Estimated by a model fitted to DFT

surrogate r2SCAN+rVV10 predicts that a film of CrB-type tantalum monoboride (010) on cubic sodium fluoride (100) (remark: this method failed a lab check: work of separation) has a W<sub>sep</sub> of 1.5 J/m^2.
surrogate r2SCAN+rVV10 gives Pb(001) on NbB(111) (CrB structure) (remark: this method has passed no lab check, and failed one on pairs that react) a W<sub>sep</sub> of 1.8 J/m^2.
surrogate r2SCAN+rVV10 gives a film of orthorhombic CaAg(001) on bcc niobium(110) a W<sub>sep</sub> of 2.01 J/m^2.
surrogate r2SCAN+rVV10 gives a film of D022 NbGa<sub>3</sub>(101) on cubic calcium(100) a W<sub>sep</sub> of 2.19 J/m^2.
surrogate r2SCAN+rVV10 predicts that a film of tetragonal Hf<sub>5</sub>Te<sub>4</sub>(110) on cubic scandium monosulfide (100) has a W<sub>sep</sub> of 0.95 J/m^2.
surrogate r2SCAN+rVV10 gives a film of L21 Co<sub>2</sub>FeAl(110) on orthorhombic gold(III) oxide (110) (remark: this method failed a lab check: work of separation) a W<sub>sep</sub> of 4.18 J/m^2.
surrogate r2SCAN+rVV10 gives a film of fcc silver(111) on C15 YRh<sub>2</sub>(100) a W<sub>sep</sub> of 2.43 J/m^2.
surrogate r2SCAN+rVV10 predicts that a film of orthorhombic Pt<sub>3</sub>Ge<sub>2</sub>(100) on D022 NbGa<sub>3</sub>(101) has a W<sub>sep</sub> of 3.1 J/m^2.